ML-PBE0 predicts that CaTeO4 (I41/a, #88) (remark: without LO-TO splitting) has a highest optical phonon frequency at Γ of 815 1/cm. ML-DFT (r2SCAN) predicts that SrGaF5 (P212121) has a hole effective mass of 19.5 m₀.